## PtSrGe in P2_13, #198, neutral V_Pt, Pt-rich growth conditions
ML-r2SCAN meta-GGA results
defect formation enthalpy ΔHf: 2.59 eV

## ZrLu2O5 in Pnma, #62, neutral V_O, O-rich growth conditions
ML-r2SCAN meta-GGA results
defect formation enthalpy ΔHf: 6.23 eV

## Ti17SnFe6Rb6O48 in P1, #1, neutral V_O, O-rich growth conditions
ML-r2SCAN+U results
defect formation enthalpy ΔHf: 2.88 eV

## NaSiO4H3 in P6_3, #173, neutral V_O, O-rich growth conditions
ML-r2SCAN+rVV10 results
defect formation enthalpy ΔHf: 4.43 eV

## Mg4BeSe5 in I-4, neutral Se vacancy, Se-rich
ML-r2SCAN+rVV10 results
defect formation enthalpy ΔHf: 4.49 eV

## GdOCl in P4/nmm, neutral Gd vacancy, Gd-rich
ML-r2SCAN+rVV10 results
defect formation enthalpy ΔHf: 13.95 eV

## Np3LaCs2O12 in C2/m, #12, neutral V_O, O-rich growth conditions
ML-r2SCAN+U results
defect formation enthalpy ΔHf: 1.58 eV

## Sc2CaSe3 in P-6m2, #187, neutral V_Se, Se-rich growth conditions
ML-r2SCAN+rVV10 results
defect formation enthalpy ΔHf: 4.64 eV